Estimated by a model fitted to DFT

ML-r²SCAN+rVV10 run on hexagonal NbN (10-11)/cubic C (111) interface (remark: this method failed a lab check: work of separation) finished: work of separation = 5.33 J/m²
ML-r²SCAN+rVV10 run on trigonal TiSe2 (0001)/tetragonal HgI2 (001) interface (remark: this method failed a lab check: work of separation) finished: work of separation = 0.23 J/m²